ML-DFT-r2SCAN gives Mg2Zn9Ni3S12 (space group Immm) a plasma frequency ω_p of 0.87 eV.
ML-DFT-r2SCAN predicts that Ti2PdIn (space group R-3m) has a plasma frequency ω_p of 3.17 eV.
ML-r²SCAN, from the Fermi surface gives lutetium monotelluride (space group #187) a ⟨ħω_p⟩ of 2.80 eV.
ML-DFT-r2SCAN predicts that Ti3Cu3Ga2 (space group #47) has a plasma frequency ω_p of 3.34 eV.
ML-DFT-r2SCAN predicts that VRhPdCu (space group P4mm) has a plasma frequency ω_p of 4.07 eV.
ML-DFT-r2SCAN gives Ta2Nb5BiW8 (space group I4/m) a plasma frequency ω_p of 4.27 eV.
an ML model of the bands' velocities (r²SCAN, with PBEsol's spin-orbit correction) predicts that Zn3Ge4 (space group #139) has a Drude plasma frequency calculated with r2SCAN of 7.75 eV.
ML-DFT-r2SCAN gives Ca42Mg21Ga8Ag3Au (space group #11) a plasma frequency ω_p of 1.71 eV.
ML-DFT-r2SCAN gives Ba4CaSi6Ni6Ge2Ru2 (space group #99) a plasma frequency ω_p of 3.11 eV.
ML-DFT-r2SCAN predicts that Mn6Al5 (space group #12) has a plasma frequency ω_p of 2.24 eV.
ML-DFT-r2SCAN gives MnRhZn4 (space group #191) a plasma frequency ω_p of 4.76 eV.
ML-r²SCAN, from the Fermi surface gives MnCoSi (space group #62) a ⟨ħω_p⟩ of 2.83 eV.
ML-DFT-r2SCAN gives TiMnMoIr (space group F-43m) a plasma frequency ω_p of 2.85 eV.
ML-DFT-r2SCAN gives Hf3Ni2Au3 (space group #189) a plasma frequency ω_p of 3.55 eV.
ML-DFT-r2SCAN gives Sc3CuAl3Ge2 (space group #189) a plasma frequency ω_p of 3.46 eV.
ML-DFT-r2SCAN gives Ni21Sn2B6 (space group Fm-3m) a plasma frequency ω_p of 2.88 eV.
ML-DFT-r2SCAN gives Ti6NbGa (space group #38) a plasma frequency ω_p of 2.14 eV.
ML-DFT-r2SCAN gives Pd2Ru6C (space group #225) a plasma frequency ω_p of 6.11 eV.
ML-DFT-r2SCAN predicts that Ho3Mg2Sc4Ni2Hg5Sb3 (space group #6) has a plasma frequency ω_p of 2.37 eV.
ML-DFT-r2SCAN gives Sm3Pd4As4 (space group #71) a plasma frequency ω_p of 2.66 eV.
ML-DFT-r2SCAN predicts that LaCoPd (space group Imma) has a plasma frequency ω_p of 2.57 eV.
ML-r²SCAN, from the Fermi surface predicts that AlScIr2 (space group #123) has a ⟨ħω_p⟩ of 3.11 eV.
ML-DFT-r2SCAN predicts that Si7Au2Se2 (space group Imm2) has a plasma frequency ω_p of 1.65 eV.
ML-DFT-r2SCAN gives Cs3Au7In10 (space group Cmc21) a plasma frequency ω_p of 2.44 eV.
ML-DFT-r2SCAN predicts that Mg2Cu6SiGe6Au12 (space group #12) has a plasma frequency ω_p of 4.74 eV.
ML-DFT-r2SCAN gives Ti8IrSn2 (space group Immm) a plasma frequency ω_p of 1.73 eV.
ML-DFT-r2SCAN gives Ca3Y10In3Rh (space group #162) a plasma frequency ω_p of 1.48 eV.
ML-DFT-r2SCAN predicts that Co3NiSi4 (space group Pm) has a plasma frequency ω_p of 3.57 eV.
ML-DFT-r2SCAN gives NiGePtRh5 (space group #55) a plasma frequency ω_p of 3.71 eV.
an ML model of the bands' velocities (r²SCAN, with PBEsol's spin-orbit correction) gives Zr5Ti15Si12Sn8 (space group #111) a Drude plasma frequency calculated with r2SCAN of 2.21 eV.
ML-r²SCAN+rVV10 gives Cu2PF (space group #2) a plasma frequency ω_p of 3.54 eV.
ML-DFT-r2SCAN predicts that Mg5C4Si10 (space group #127) has a plasma frequency ω_p of 2.89 eV.